Values estimated by a neural network for materials that may not exist:

ML-r2SCAN predicts that TiCdAl2Sb4 (No. 82) has an ion-clamped dielectric constant (r²SCAN) of 14. ML-r2SCAN gives TaO(SbO4) (Cc) a static relative permittivity of 20. ML-r2SCAN predicts that the (201) surface of Ni5Pd4Pt (P4/mmm) has a work function Φ of 4.8 eV. ML-r2SCAN predicts that Ti2Pt2In (No. 136) has an ω_p of 3.1 eV. ML-r2SCAN gives titanium in copper at 400 K a grain-boundary segregation free energy ΔG_seg of -0.5 eV. ML-r2SCAN+U predicts that LaCoAsO6 (No. 5) has a CBM effective mass of 13 m₀. ML-DD-RSH-CAM with spin-orbit coupling gives ScBO3 (No. 161) a predicted energy band gap of 8.4 eV. ML-r2SCAN predicts that the (11-20) surface plane of Pb4GeTeS4 (No. 160) has a DFT-r2SCAN adsorption energy of atomic fluorine of -0.1 eV.